Formula; Symmetry; Functional; Average electron effective mass [m0]
C6H14F4P2O2Zr; P-1; ML-r2SCAN+rVV10; 18.2
SSiAs; Pbca; ML-r2SCAN meta-GGA; 0.71
C18H19NO2; P-1; ML-r2SCAN meta-GGA; 7.2
Zn2YTeO6; R-3; ML-r2SCAN+U; 1.13
GaCo2Sn2BiO10; P-1; ML-r2SCAN+U; 12.8
VSe3S9; Cc; ML-r2SCAN+U; 4.7
LaSiP2F; Pca21; ML-r2SCAN meta-GGA; 0.47
Be4MnSe5; C2/m; ML-r2SCAN meta-GGA; 1.04
Mn5Ge11PbO34; R32; ML-r2SCAN meta-GGA; 8.1
CdPuI6; Fm-3m; ML-r2SCAN meta-GGA; 6.1
KRb3Ti2Br12; Cc; ML-r2SCAN+rVV10; 5.1
Ba2Ra3H5I5; P-1; ML-r2SCAN+rVV10; 0.73
RbBrCl; I4/mmm; ML-r2SCAN+rVV10; 1.47
NaH2F4; P-1; ML-r2SCAN+rVV10; 9.5
Ag2HgSiSeS3; Pc; ML-r2SCAN meta-GGA; 0.200
LaSb3(AlO3)4; R32; ML-r2SCAN+U; 1.06